Q: What does ML-r2SCAN+rVV10 with HSE06 band edges give for V3Sn(110) (Pm-3n)/BaMg2Sb2(10-11) (P-3m1) (remark: this method failed a lab check)?
A: The E_c − E_F at the interface is 0.23 eV.

Q: What does ML-r2SCAN+rVV10 with HSE06 band edges give for LuIr2(100) (Fd-3m)/ZnCl2(110) (Pna2_1) (remark: this method failed a lab check)?
A: The E_c − E_F at the interface is 1.45 eV.

Task: estimate the ML-DFT (r2SCAN) result for Pb3Co on amorphous HfSiO4 (remark: a learned potential made the glass).
Answer: unrelaxed work of separation 0.16 J m-2

Q: What does ML-HSEsol give for CsLu3Se4 [Cm]?
A: The predicted bandgap is 0.00 eV.

Task: estimate the ML-DFT (r2SCAN) result for non-crystalline HfAlYOx (Hf:Al:Y = 51:43:6) (remark: a learned potential made the glass).
Answer: total dielectric constant (electronic + ionic) 14.9

Q: What does ML-r2SCAN+rVV10 with HSE06 band edges give for Fm-3m Pt(111) on Fm-3m BaTe(100) (remark: this method failed a lab check)?
A: The E_c − E_F at the interface is 0.72 eV.

Q: What does ML-DFT (r2SCAN) give for V_Cu^{0} in CuYSe2 [P3m1] (Cu-rich)?
A: The E_form is 0.13 eV.

Q: What does an ML model of a learned potential give for amorphous Ga70Y25Al5 oxynitride with 26% N?
A: The ρ is 4.57 g/cm3.

Q: What does ML-r2SCAN+rVV10 give for AgCs2I4 [P-1] (remark: without LO-TO splitting)?
A: The highest-frequency Γ mode without LO–TO splitting is 157 1/cm.

Q: What does ML-r2SCAN+rVV10 give for non-crystalline niobium aluminum oxide (Al/(Nb+Al) = 0.24) (remark: a learned potential made the glass)?
A: The Young's modulus is 74 GPa.

Q: What does ML-DFT (r2SCAN) give for Ti2CuBa2F14 [C2/c]?
A: The low-frequency dielectric constant is 11.1.

Task: estimate the ML-DFT (r2SCAN) result for Ga9Mn2 (1 0 0) [P2_1/c].
Answer: γ_surf 0.87 J m-2

Task: estimate the ML-r2SCAN+rVV10 result for an isolated Ti solute atom in P [P6_3/mmc].
Answer: impurity solution energy relative to its pure element -0.79 eV

Q: What does ML-r2SCAN with HSE06 band edges give for Pb on Tm's site in TmTaSe4 [C2/c] (in the growth that favours it most) (remark: further charges may be stable)?
A: The defect formation energy E^f for a mid-gap Fermi level is 0.47 eV.

Q: What does ML-hybrid DFT (HSE06) give for NbMnYMgO6 [Pc]?
A: The predicted bandgap is 3.56 eV.

Task: estimate the ML-DFT (r2SCAN) result for Sr3N2 [R-3c] (temperature: 300).
Answer: directionally averaged lattice thermal conductivity κ_l at 300 K for a monoisotopic composition (Peierls–Boltzmann equation, r2SCAN) 4.2 W m-1 K-1

Q: What does ML-DFT (r2SCAN) give for a-Y–Al–P (50 at.% Y, 45 at.% Al and 5 at.% P) (remark: a learned potential made the glass)?
A: The ρ is 3.99 g/cm3.

Q: What does ML-r2SCAN+rVV10 give for YCuO2 [P2/m]?
A: The directionally averaged lattice thermal conductivity κ_l at 300 K for a monoisotopic composition (Peierls–Boltzmann equation, r2SCAN) is 11.7 W m-1 K-1.

Task: estimate the ML-hybrid DFT (HSE06) result for Si_Al in AlInZnO4 [Cmcm] (remark: further charges may be stable).
Answer: (+/0) thermodynamic transition level above the valence band edge 3.31 eV

Task: estimate the ML-r2SCAN with HSE06 band edges result for the YPt2/AlN(10-10) interface (remark: this method failed a lab check).
Answer: E_c − E_F at the interface 3.10 eV

Q: What does ML-DFT (r2SCAN) give for AlO2H [R-3m] (remark: without LO-TO splitting)?
A: The highest-frequency Γ mode without LO–TO splitting is 2664 1/cm.

Q: What does ML-DFT (r2SCAN) give for Sc2Hf2SiO9 [C2/c] (remark: without LO-TO splitting)?
A: The highest-frequency Γ mode without LO–TO splitting is 941 1/cm.

Task: estimate the ML-r2SCAN+rVV10 result for BaPtCl6 [C2/c] (remark: without LO-TO splitting).
Answer: highest-frequency Γ mode without LO–TO splitting 352 1/cm

Task: estimate the ML-r2SCAN+rVV10 result for non-crystalline SiHfLaZrOx (Si:Hf:La:Zr = 71:16:12:1) (remark: a learned potential made the glass).
Answer: ρ 3.80 g/cm3